Output of a DFT surrogate for possibly hypothetical materials (not simulated directly).

Crystal	Space group	System	Method	Remark	(0/-1) level relative to the valence band maximum [eV]
monoclinic Li2Mg2US6	C2/m	vanadium dopant on a lithium site	ML-r²SCAN+rVV10 with HSE06 band edges	further charges may be stable	2.20
tetragonal Cu2GaBS4	I-4	vacant sulfur site	ML-DD-RSH-CAM	further charges may be stable	2.40
orthorhombic LiCaAs	Pnma	chromium dopant on an arsenic site	ML-r²SCAN with HSE06 band edges	further charges may be stable	0.99
monoclinic RhSbP	P2_1/c	silicon dopant on a phosphorus site	ML-r²SCAN with HSE06 band edges	further charges may be stable	0.00
tetragonal ordered BeSn0.5Si0.5P2	I-4	antisite beryllium on the tin sublattice	ML-r²SCAN with HSE06 band edges	further charges may be stable	0.07
sulvanite-type copper vanadium selenide	-	terbium dopant on a copper site	ML-hybrid DFT (HSE06)	further charges may be stable; 4f levels left out	1.31
Mg2Si2AsP3	C2	Nb on Si's site	ML-DD-RSH-CAM	further charges may be stable	1.85
tetragonal SrMgSbF	P4/nmm	germanium dopant on a fluorine site	ML-hybrid DFT (HSE06)	further charges may be stable	0.88
tetragonal Ba2Li4Mg3Ta2N8	P4/n	antisite barium on the nitrogen sublattice	ML-r²SCAN with HSE06 band edges	further charges may be stable	2.80
triclinic RbCa7W7ReO32	P-1	ruthenium dopant on a rhenium site	ML-r²SCAN with HSE06 band edges	further charges may be stable	2.11
rhombohedral magnesium titanate (MgTiO3)	R-3	lithium dopant on a magnesium site	ML-r²SCAN with HSE06 band edges	further charges may be stable	0.99
ZnSiP2	I-42d	As on Si's site	ML-DD-RSH-CAM	further charges may be stable	1.98
monoclinic SbAsO4	P2_1/m	tin dopant on an antimony site	ML-DD-RSH-CAM	further charges may be stable	2.67
NaAg23S8F8	P1	Ni on Na's site	ML-r²SCAN with HSE06 band edges	further charges may be stable	1.49
tetragonal ordered Mg0.25Hg0.25Zn0.5Se	I-42m	palladium dopant on a mercury site	ML-hybrid DFT (HSE06)	further charges may be stable	1.40
tetragonal AgZn2AlSe4	I-42m	vacant aluminum site	ML-r²SCAN+rVV10 with HSE06 band edges	further charges may be stable	0.92
tetragonal lutetium oxychloride (LuOCl)	P4/nmm	vacant chlorine site	ML-r²SCAN with HSE06 band edges	further charges may be stable	5.48
BaNbSbO6	P-31c	W on Sb's site	ML-DD-RSH-CAM	further charges may be stable	5.46
tetragonal ordered Cd0.75Zn0.25Te	I-42m	arsenic dopant on a tellurium site	ML-r²SCAN+rVV10 with HSE06 band edges	further charges may be stable	0.17
monoclinic Cu2WSe3	Cc	vacant tungsten site	ML-hybrid DFT (HSE06)	further charges may be stable	0.56
Sr2W3O8	P63mc	interstitial O	ML-hybrid DFT (HSE06)	further charges may be stable	1.36
LaMoN3	P31c	Mo vacancy	ML-r²SCAN with HSE06 band edges	further charges may be stable	1.70
monoclinic Cu2CdSnSe3S	Cm	bromine dopant on a sulfur site	ML-r²SCAN with HSE06 band edges	further charges may be stable	0.87
monoclinic AgInTeSe	Cc	phosphorus dopant on an indium site	ML-hybrid DFT (HSE06)	further charges may be stable	1.18